Estimated by a model fitted to DFT

Task: estimate the ML-estimated HSE result for Ag on Hf's site next to N on O's site in monoclinic HfO2 (P21/c) (remark: shallow levels aren't counted).
Answer: transition level above valence band (+2/+1) 1.59 eV

Task: estimate the ML-predicted HSE result for Ru migration by the interstitial mechanism in BeO (P63mc) (wurtzite, charge +2).
Answer: migration barrier 2.22 eV

Q: What does estimated HSE give for a pair made of a zinc vacancy and the potassium interstitial in B4 ZnO?
A: The binding energy (positive if they attract) (v_Zn(-2) + K_i(+1) → v_Zn–K_i(-1)) is 2.38 eV.

Q: What does estimated HSE give for Ca on In's site next to a vacancy of O in bixbyite In2O3 (Ia-3)?
A: The binding energy (positive if they attract) (Ca_In(0) + v_O(+2) → Ca_In–v_O(+2)) is 0.47 eV.